Properties predicted by machine learning for possibly hypothetical materials

We ran ML-r²SCAN on tetragonal Li6TiBeN4 (space group No. 122) and found that its estimated electronic band gap is 3.28 eV. We ran ML-r2SCAN+rVV10 on monoclinic ZrTa2Te6 (space group No. 12) and found that its estimated electronic band gap is 0.00 eV. We ran ML-r2SCAN+U on triclinic Tc3Mo6As3S6O28 (space group No. 1) and found that its estimated electronic band gap is 1.09 eV. We ran ML-r2SCAN+D4 on monoclinic ordered MgTe0.25Se0.5S0.25 (space group No. 8) and found that its estimated electronic band gap is 2.74 eV.